Rough figures, taken from calculations and perturbed at random.

[approximate r2SCAN (VASP, unrelaxed, k points: 4)] The segregation energy from the bulk for Ga_Ge in the amorphous layer of the a-Ti0.50(Si,Ge)0.50/Si0.5Ge0.5 contact (sample 13, site 1, neighbors: 5 Ti + 1 Ge) is about -0.8 eV.
The table lists the approximate HSE06 metastable transition level above valence band (+2/+1) for the complex formed by a F-on-O substitution and a N-on-O substitution in InGaZnO4 (P2/m, compositionally ordered alloy) as about 0.3 eV.
Evaluating the transition level above valence band (-1/-2) for the complex formed by a C-on-O substitution and a Ti-on-Al substitution in corundum (Al2O3) with approximate HSE06 gives about 6.36 eV.
The approximate r²SCAN data give the unrelaxed work of separation for a-Al2O3 with a crystalline Ti3AlN4 metal gate (remark: a learned potential made the glass) as 1.70 J/m².
Q: What is the approximate r2SCAN+rVV10 with HSE06 band edges valence offset (film less substrate) for the SnSe2 (0001) [P-3m1]/Cu2ZnGeSe4 (101) [I-42m] interface? A: about -0.9 eV.
Within the approximate PBE0 approximation, the transition level above valence band (+1/0) for the complex formed by a F-on-O substitution and a Mg-on-Al substitution in theta-Al2O3 (C2/m) takes the value 0.61 eV.
With exchange and correlation described by approximate HSE06, the transition level above valence band (+2/+1) for the complex formed by a N-on-O substitution and a N-on-O substitution in hafnon (HfSiO4) is about 1.98 eV.
Question: For In0.125Al0.875As/In0.375Ga0.625As0.25P0.75 on AlAs(001), what is the hole barrier from the first layer into the second in approximate HSE06 with spin–orbit coupling? Answer: about -0.19 eV.
For the upper bound on the migration barrier (in all three dimensions) of K_i diffusion in tetragonal SnO (1+ charge state), approximate r²SCAN yields about 1.70 eV.
The entry for B migration by the vacancy mechanism in AlN (P63mc, wurtzite, on Al's site, paired with a vacancy of Al, charge -3) records the approximate HSE06 top of the highest hop in which the guest moves as about 1.44 eV.
Applied to Se for Si in plane 2 (site 2, with 4 Si as neighbours) at a contact of amorphous Ni0.50Si0.50 on Si, sample 4, approximate r2SCAN (VASP, relaxed) gives the shift of the electron barrier as -0.63 eV.
